Estimates for ideal, clean interfaces

* V5Si3(110) (I4/mcm) on top of ThN(110) (Fm-3m): ML-predicted r²SCAN+rVV10 ideal work of separation 2.6 J/m2
* Nb3B4(101) (Immm) on top of Ba2ZnAs2(110) (Ibam): ML-predicted r²SCAN+rVV10 (remark: this method failed a lab check: work of separation) ideal work of separation 1.85 J/m2
* ZrO2(110) (Fm-3m) on top of Mg2V2O7(001) (P-1): ML-predicted r²SCAN+rVV10 ideal work of separation 1.4 J/m2
* Fd-3m LiGa(111) on P-3m1 CaI2(0001): ML-predicted r²SCAN+rVV10 (remark: this method failed a lab check: work of separation) ideal work of separation 0.23 J/m2
* LaMg(110) (Pm-3m) on top of ScRh3(100) (Pm-3m): ML-predicted r²SCAN+rVV10 ideal work of separation 3.94 J/m2
* Pm-3m TmMg(110) on P63/mmc Ho(10-11): ML-predicted r²SCAN+rVV10 ideal work of separation 2.1 J/m2
* Ta4N5(100) (I4/m) on top of NbB2(10-11) (P6/mmm): ML-predicted r²SCAN+rVV10 ideal work of separation 2.2 J/m2
* Pnma ZrPtGe(101) on Pnma CoB(001): ML-predicted r²SCAN+rVV10 ideal work of separation 3.64 J/m2
* Ta3I7(001) (Cmce) on top of KF(100) (Fm-3m): ML-predicted r²SCAN+rVV10 ideal work of separation 0.14 J/m2
* P63/mmc Tb(0001) on 6H SiC(0001)A: ML-predicted r²SCAN+rVV10 (remark: this method failed a lab check: work of separation) ideal work of separation 4.62 J/m2
* ZrN(100) (Fm-3m) on top of Al(100) (Fm-3m): ML-predicted r²SCAN+rVV10 ideal work of separation 1.75 J/m2
* Ir(110) (Fm-3m) on top of Ge(111) (Fd-3m): ML-predicted r²SCAN+rVV10 (remark: this method failed a lab check: work of separation) ideal work of separation 3.64 J/m2